{"formula": "Ba2PtF8", "sg": "#2", "xc": "ML-r2SCAN+U+rVV10", "CBM effective mass [m0]": 6.2}
{"formula": "RuCrSbO6", "sg": "#102", "xc": "ML-r2SCAN+U", "remark": "without LO-TO splitting", "ω_max(Γ) [cm^-1]": 772}
{"formula": "a-Ta2O5-ZnO-HfO2 (molar ratio 38.9:41.7:19.4)", "xc": "ML-r²SCAN", "remark": "a learned potential made the glass", "static relative permittivity εr": 18.0}
{"formula": "junction between In0.875Al0.125As0.125P0.875 and In0.5Al0.5As, (001) orientation, at the in-plane lattice constant of GaSb", "xc": "ML-HSE06 + SOC", "remark": "this method failed a lab check", "CBM of the second layer relative to the first layer [eV]": 0.08}
{"formula": "V(110)/Nb-terminated NbB2(0001) interface", "xc": "ML-r2SCAN+rVV10", "remark": "this method failed a lab check", "ideal work of separation (W_sep) [J m-2]": 5.45}
{"formula": "Ca3LaSi2", "sg": "#12", "case": "(001) face", "xc": "ML-r²SCAN", "γ_surf [J m-2]": 0.59}
{"formula": "Ni3Pt2", "sg": "#139", "case": "(110) face", "xc": "ML-r²SCAN", "WF [eV]": 5.09}
{"formula": "FeNi/GaAs(100) Schottky contact", "xc": "ML-r2SCAN with HSE06 band edges", "remark": "this method failed a lab check", "n-type SBH [eV]": 0.65}
{"formula": "C30H34Co2N4S8", "sg": "#5", "xc": "ML-HSE06", "predicted band-gap energy [eV]": 2.26}
{"formula": "BaSnF6 (barium hexafluorostannate)", "sg": "#148", "case": "neutral V_Ba, Ba-rich", "xc": "ML-r²SCAN", "formation energy [eV]": 16.31}
{"formula": "Mg3Pt4Al7", "sg": "#82", "xc": "ML-r²SCAN", "bulk modulus B0 [GPa]": 118}
{"formula": "a-Al2Hf2O7 deposited on ML WS2", "xc": "ML-r2SCAN with hybrid band edges", "remark": "a learned potential made the glass; this method failed a lab check", "CBM of the insulator relative to the semiconductor [eV]": 1.97}
{"formula": "C22H24CuCl4O4", "sg": "#2", "xc": "ML-r2SCAN+rVV10", "predicted band-gap energy [eV]": 1.42}
{"formula": "a-TeO2-SrO-Lu2O3 (molar ratio 80.2:18.3:1.5)", "xc": "ML-r2SCAN with HSE06's shift", "remark": "a learned potential made the glass; this method failed a lab check", "predicted Tauc bandgap Eg [eV]": 3.71}
{"formula": "K18CuN6As5O18", "sg": "#143", "xc": "ML-r²SCAN", "shear elastic modulus [GPa]": 12.6}
{"formula": "Ru (ruthenium metal)", "sg": "#194", "case": "Mn as a dilute alloying solute", "xc": "ML-r²SCAN", "enthalpy of dissolution of the solute from its elemental form [eV]": 0.14}